Properties predicted by machine learning for real and hypothetical materials:

Within ML-HSE06 with spin-orbit coupling where it matters, averaged at 300 K, over all directions, AsMg2P3Si2 (space group C2, No. 5) is found to have a mean hole mass in HSE06 of 0.50 mₑ.